Estimates, from a fitted model

Columns: ML-estimated thermal conductivity [W/(m K)]; ML-estimated Young's modulus [GPa]; ML-estimated bulk modulus B [GPa]; ML-estimated Debye temperature [K]
Co2InSe2 = 3.29 72 51 224
Y0.94In0.06F3 (space group Pnma) = 3.38 122 95 426
Te0.94Se0.06 (space group P3121) = 1.42 42.7 20.0 152
CdGa2GeS6 = 1.49 56 42.3 274
F4LiLu0.58Y0.42 = 4.13 94 85 382
Cd0.84Be0.04Mg0.12S0.08Se0.92 = 1.99 43.6 54 192
Ca0.92Zn0.08CO3 = 2.23 84 75 491
GeC = 536 368 198 741
BaSrGa2SiSe7 = 0.51 52 38.3 217
SrGe2As2O2 = 2.12 65 46.9 273
MgPbO3 = 6.4 173 139 407
Ca0.21Pr0.79CoO3 = 3.54 230 176 500
MgBr1.7C0.3 = 1.28 30.5 22.4 194
InAs0.1N0.9 = 26.8 134 121 361
ReVOBr8 = 0.67 14.7 10.2 114
Mg3WO6 = 4.70 213 149 549